Task: estimate the ML-DFT-r2SCAN result for the (100) surface of Zr2SeS3 [Imm2].
Answer: surface energy 0.39 J/m2

Q: What does ML-DFT-r2SCAN give for InSnTaO6 [P42nm]?
A: The static permittivity is 18.0.

Task: estimate the ML-DFT-r2SCAN result for Ga2Ge3Mo9Ir6 [Pm-3n] (remark: without LO-TO splitting).
Answer: top optical phonon 258 cm-1

Task: estimate the ML-r2SCAN with HSE06 band edges result for a tellurium interstitial (Te_i) in Ge2Te3 [P-31c] (remark: further charges may be stable).
Answer: transition level above valence band (+1/0) 0.46 eV

Q: What does ML-HSE06 + SOC give for In0.9375Al0.0625As0.875Sb0.125/GaSb on InP(001) (remark: this method failed a lab check)?
A: The electron barrier from the first layer into the second is 0.95 eV.

Q: What does ML-DFT-r2SCAN give for SrZn3P4H4O8 [P-1] (remark: without LO-TO splitting)?
A: The top optical phonon is 2693 cm-1.

Q: What does an ML model of a learned potential give for amorphous Ge19Sb8As9Se64?
A: The density is 4.24 g/cm³.

Q: What does ML-DFT-r2SCAN give for Hf6VAg3Sn2Ir12 [P-6m2]?
A: The plasma frequency is 2.93 eV.

Task: estimate the ML-DFT-HSE06 result for HfTi2CrPbO10 [P21/c].
Answer: estimated band gap 1.99 eV

Task: estimate the ML model of the study of adsorption in HSE06 (starting from r2SCAN's structures) result for a (010) slab of Th4Bi3 [Cmcm].
Answer: adsorption energy of H by HSE06 -0.99 eV

Q: What does an ML model of a dielectric-dependent hybrid + SOC give for β-Al0.25In0.25Ga1.5O3/β-Al1.25Ga0.75O3 on β-Al0.25In0.25Ga1.5O3(010) (remark: this method failed a lab check)?
A: The electron barrier from the first layer into the second is 1.23 eV.

Q: What does ML-DFT-r2SCAN give for Sc4Cu2ZnAl [R-3m]?
A: The bulk modulus is 88 GPa.

Task: estimate the ML-DFT-r2SCAN result for Sc7Ta2S2 [Imm2].
Answer: bulk modulus 87 GPa

Q: What does ML-r2SCAN+rVV10 give for bilayer MgMoTeO6 (remark: this method failed a lab check)?
A: The work of separation is 0.513 J/m².

Q: What does ML-DFT-HSE06 give for Rb6Mo2O9 [Fm-3m]?
A: The estimated band gap is 3.28 eV.

Q: What does ML-DFT-r2SCAN give for a (102) slab of YInSe [P4/nmm]?
A: The surface energy is 0.49 J/m2.